K$_5$SnAs$_2$P in Pnma by ML-r2SCAN+rVV10 → mean lattice thermal conductivity with one isotope of each element at 300 K by the Boltzmann equation in r2SCAN 0.54 W/(m K)
BiGeSbO6 in P312 by ML-r²SCAN → estimated band gap 3.01 eV
zirconium silicon sulfide contact to single-layer bismuth telluride by ML-r2SCAN+rVV10 with HSE06 band edges (remark: this method failed a lab check) → electron barrier -0.26 eV
W$_3$Ga$_2$S (tungsten gallium sulfide) in P6$_3$/mmc by ML-r²SCAN → plasma frequency 3.91 eV
Ta5B6 on AlP(110) by ML-r²SCAN → interface energy 1.77 J/m²
Th2AlN in P63/mmc, (10-11) surface by ML-r²SCAN → work function 3.16 eV
Rb$_{16}$Ag$_8$SbAs$_7$ in Cc by ML-r²SCAN → static dielectric constant 12.0
SrNb$_8$O$_{14}$ (strontium niobium oxide) in Pbam, hydrogen at an interstitial site (H$_{\mathrm{i}}$) by an ML model of the study of a defect (r2SCAN, against HSE06's band edges) (remark: further charges may be stable) → defect's formation energy in mid-gap, under the growth that favours it -0.04 eV